# Approximate values from a learned model

When ScNi/CdS(0001) is calculated with ML-DFT-r2SCAN, the interface energy is -1.60 J/m².

When the Ra₂LaF₇(010) surface (space group Immm, orthorhombic) is calculated with ML-DFT-r2SCAN, the surface energy is 0.40 J/m2.

We ran ML-DFT-r2SCAN on NaCaZnScSi₄O₁₂ (space group C2, monoclinic) and found that its predicted band gap is 5.31 eV.

We ran ML-DFT-r2SCAN on non-crystalline Si-La-O (cation ratio Si:La = 91:9) (remark: a learned potential made the glass) and found that its formation energy is -2.99 eV/atom.